AgAlP2Se6 [C2]
functional: ML-r2SCAN+rVV10
mean lattice thermal conductivity with one isotope of each element at 300 K by the Boltzmann equation in r2SCAN: 0.85 W/(m K)

rhombohedral ZnTiO3(10-14)/orthorhombic Bi2SiO5(100)
functional: ML-r2SCAN+rVV10 with HSE06 band edges
valence offset (film less substrate): -0.34 eV

wadeite-type K2HfSi3O9
functional: ML-r²SCAN
hole mass: 3.8 m_e

rhombohedral In6WO12(11-20) with a hexagonal NbN(10-10) overlayer
functional: ML-r2SCAN+rVV10 with HSE06 band edges
remark: this method failed a lab check
electron barrier: 0.88 eV